Estimates, from a fitted model

For each compound: ML-estimated shear modulus [GPa]; ML-estimated linear thermal expansion coefficient [×10⁻⁶ K⁻¹]
Lu2AlNi2 = 43.5 13.1
Ca2Cl5Hg = 9.5 24.0
Pr2TaNbO8 = 65 9.1
SrPt2Se3 = 16.8 12.6
orthorhombic CdNiF4 (Cmc21) = 35.0 14.2
Sr3Ga2C3O12 = 46.6 12.9
Pt0.2Li0.8 = 16.6 28.1
La2Ti2S2O5 = 58 9.9